Output of a DFT surrogate (not calculations).

With ML-r2SCAN, we obtain for Ba2CaRhO6 in C2/m a mh of 3.3 m0.
With ML-r2SCAN, quasi-harmonic to first order, we obtain for Y7TaW4N16 in Pm a mean linear thermal expansion coefficient at 300 K from r2SCAN of 5.7 10⁻⁶/K.
Calculations on Li2Ca3Cl8 in Cmce with ML-r2SCAN+rVV10 yield a formation enthalpy of -2.56 eV/atom.
Calculations on U2PdC2 in I4/mmm with ML-HSE06 yield an estimated Eg of 0.00 eV.
Calculations on La5CuTe4 in I4/m with ML-r2SCAN yield a formation enthalpy of -1.48 eV/atom.
Calculations on the (10-11) surface of GdScCrCuO7 in R-3c (from the bulk band edges) with ML-r2SCAN yield a valence band maximum below the vacuum level of 6.35 eV.
Calculations on Cs3Mn3CdTe6Se12 in P-1 with ML-r2SCAN+rVV10 yield a compression modulus of 19.5 GPa.
With ML-r2SCAN+rVV10 with HSE06 band edges, we obtain for Fe on Pb's site in PbS in Fm-3m (remark: further charges may be stable) a (0/+1) CTL above the VBM of 0.30 eV.